Estimates from a network trained on simulations

Ba2Sr6Au (space group Fm-3m) was studied in ML-DFT (r2SCAN), where its elastic constant (C44) equals 8 GPa.

Within ML-DFT (r2SCAN), Mg2Al4Ag5Ir (space group C2/c, #15) is found to have an elastic constant (C44) of 50 GPa.

Within ML-r2SCAN+rVV10 and r2SCAN, Y6TlInSe12 (space group P4/ncc) is found to have an elastic constant (C44) of 24 GPa.

Within ML-r2SCAN+rVV10, BaV2Se6 (space group P-31m, #162) is found to have an elastic constant (C44) of 8 GPa.